orthorhombic Ca2CdBi2 (space group Cmc21) | ML-r²SCAN+rVV10 | E_form: -0.79 eV per atom
orthorhombic Sc2Ni5Rh (space group Amm2) | ML-DFT (r2SCAN) | bulk modulus B: 166 GPa
triclinic Ba2GaO3 (space group P-1) | ML-DFT (r2SCAN) | effective mass of a hole (m*_h): 2.19 mₑ
F-43m SiC(110)/P-4m2 InGaSb2(100) [zincblende (110)] junction | ML-r²SCAN+rVV10 (remark: this method failed a lab check) | separation work: 1.63 J/m2
monoclinic La2SnS5 (space group P21/c) | ML-r²SCAN+rVV10 | m_e*: 1.14 mₑ
rhombohedral SbB3S6 (space group R3), (01-12) facet | ML-r²SCAN+rVV10 | E_surf: 0.24 J/m2
non-crystalline Al0.72Lu0.28O1.5 | ML-r²SCAN+rVV10 (remark: a learned potential made the glass) | Young's modulus E: 135 GPa
trigonal Ca3(GdO3)As (space group P312) | ML-hybrid DFT (HSE06) | ion-clamped dielectric constant: 5.46
cubic Sc4In3Al (space group Im-3m), neutral vacant indium site, In-rich | ML-DFT (r2SCAN) | formation energy E_f: 1.34 eV
Ca3Al11 (space group P4/mmm) | ML-DFT (r2SCAN) | predicted E_gap: 0.00 eV
tetragonal Mo2B (space group I4/mcm), (001) facet | ML-RPBE | E_ads(O) from RPBE: -1.72 eV
rhombohedral Pr2RuZn3 (space group R-3m), (11-23) facet | ML-DFT (r2SCAN) | work function: 3.14 eV
ZrBi on AlN(0001) | ML-r²SCAN with HSE06 band edges (remark: this method failed a lab check) | n-type barrier height: 2.20 eV
orthorhombic Se2SnBi (space group Pnma) | ML-DFT (r2SCAN) | shear modulus: 11.8 GPa
Ca/AlN(000-1) stack | ML-r²SCAN with HSE06 band edges (remark: this method failed a lab check) | n-type barrier height: 2.41 eV
trigonal NdMn2P2 (space group P3) | ML-DFT (r2SCAN) | resistivity ρ at 300 K: 136 μΩ-cm